formula  space group  case  theory  remark  result
CdRa2As2  Cmc2_1, #36  -  ML-r2SCAN+rVV10  -  predicted bandgap energy 0.56 eV
Ga4SnAs4S  R3m, #160  -  ML-r2SCAN  without LO-TO splitting  top zone-centre optical mode 308 cm^-1
Cu5Pd4Ge  P-1, #2  -  ML-r2SCAN  -  predicted bandgap energy 0.00 eV
AuCa3Sr3Ba  P-1, #2  -  ML-r2SCAN  -  heat of formation -0.19 eV/atom
InP  P6_3mc, #186  tin-for-indium substitution (SnIn), in the growth that favours it most  ML-r2SCAN+rVV10 with HSE06 band edges  further charges may be stable  defect formation energy with EF halfway between the VBM and CBM -0.01 eV
Ba5Zr2O9  I4/mmm  (001) surface  ML-r2SCAN  -  ionization potential (IP) 3.68 eV
Ag2Bi5K3S10  Pnnm, #58  -  ML-r2SCAN+rVV10  -  average electron effective mass 0.36 m_e
Be6MgN4  R-3m, #166  (0001) facet  ML-r2SCAN  -  γ_surf 0.93 J m⁻²
Bi2Ca2KCs  P4mm, #99  -  ML-r2SCAN+rVV10  -  bulk modulus 18.4 GPa
Be2CaBaGe2  P-3m1, #164  -  ML-r2SCAN  -  bulk modulus 55 GPa
largely disordered PtTi on amorphous HfO2  -  -  ML-r2SCAN  a learned potential made the glass; this method failed a lab check  WF_eff 3.86 eV
Sn2VF6  P42/ncm  -  ML-r2SCAN+U+rVV10  -  effective mass (holes) 22.6 m_e
ZrMgO3  Pnma, #62  -  ML-r2SCAN0  -  εs 29.3
C11H12N4O  P-1  -  ML-r2SCAN  -  bulk modulus 12.1 GPa
BaSc2Bi2O  P4/mbm  -  ML-r2SCAN+rVV10  -  predicted bandgap energy 0.00 eV
NbCu3Te4  P-43m, #215  tantalum-for-niobium substitution (TaNb)  ML-HSE06  further charges may be stable  acceptor ionization energy (0/-) 1.41 eV